Estimated by a model fitted to DFT

Q: What does surrogate HSE06 give for Sc in place of one Hf atom beside a Ca_Hf substitution in ferroelectric orthorhombic HfO2 (remark: shallow levels aren't counted)?
A: The -1/-3 level, VBM-referenced is 1.53 eV.